Machine-learning estimates for real and hypothetical materials (not calculations):

ML-r²SCAN+rVV10 run on AlInN₂(100) [Pmc2₁] [wurtzite (11-20)]/CdSe(101̄0) [P6₃mc] junction, lattice match 2 (remark: this method failed a lab check) finished: work of interfacial separation = 0.9 J m-2
ML-r²SCAN+rVV10 run on Be(0001) [P6₃/mmc]/Ba₂MgWO₆(100) [Fm3̄m] junction (remark: this method failed a lab check) finished: work of interfacial separation = 1.2 J m-2
ML-r²SCAN+rVV10 run on SrMg(100) [Pm3̄m]/Ca₂PI(101̄1) [R3̄m] junction (remark: this method failed a lab check) finished: work of interfacial separation = 0.7 J m-2
ML-r²SCAN+rVV10 run on BaAgSb(101̄0) [P6₃/mmc]/TaGe₂(0001) [P6₂22] junction, lattice match 3 (remark: this method failed a lab check) finished: work of interfacial separation = 1.3 J m-2
ML-r²SCAN+rVV10 run on NbAs(101) [I4₁md]/SnSe₂(0001) [P3̄m1] junction (remark: this method failed a lab check) finished: work of interfacial separation = 1.6 J m-2
ML-r²SCAN+rVV10 run on CuTe(001) [Pmmn]/HfS₂(100) [P4₂/nmc] junction (remark: this method failed a lab check) finished: work of interfacial separation = 0.3 J m-2
ML-r²SCAN+rVV10 run on P63/mmc Cr2AlC(0001) on P42/nmc ZrO2(001) (remark: this method failed a lab check) finished: work of interfacial separation = 2.5 J m-2
ML-r²SCAN+rVV10 run on Pm-3m MgAg(110) on I4/mmm Mn2Au(001) (remark: this method failed a lab check) finished: work of interfacial separation = 2.3 J m-2
ML-r²SCAN+rVV10 run on SrF₂(111) [Fm3̄m]/CoSi₂(110) [Fm3̄m] junction (remark: this method failed a lab check) finished: work of interfacial separation = 0.7 J m-2
ML-r²SCAN+rVV10 run on Bi₂GeO₅(100) [Cmc2₁]/YN(100) [Fm3̄m] junction (remark: this method failed a lab check) finished: work of interfacial separation = 1.4 J m-2
ML-r²SCAN+rVV10 run on Au(111) [Fm3̄m]/TmOI(001) [P4/nmm] junction (remark: this method failed a lab check) finished: work of interfacial separation = 0.4 J m-2
ML-r²SCAN+rVV10 run on R-3c Zr3O(0001) on P63/mmc MoTe2(0001) (remark: this method failed a lab check) finished: work of interfacial separation = 1.7 J m-2
ML-r²SCAN+rVV10 run on Al₂O₃(0001) [R3̄c]/PrBr₃(101̄0) [P6₃/m] junction (remark: this method failed a lab check) finished: work of interfacial separation = 0.4 J m-2
ML-r²SCAN+rVV10 run on MoC(101̄1) [P6̄m2]/Pd₁₆S₇(110) [I4̄3m] junction (remark: this method failed a lab check) finished: work of interfacial separation = 3.6 J m-2
ML-r²SCAN+rVV10 run on Fm-3m ScAs(100) on P-3m1 Ni2In3(01-11), fit 2 (remark: this method failed a lab check) finished: work of interfacial separation = 1.2 J m-2
ML-r²SCAN+rVV10 run on AlInAs₂(100) [P4̄m2] [zincblende (110)]/InSb(110) [F4̄3m] junction (remark: this method failed a lab check) finished: work of interfacial separation = 0.8 J m-2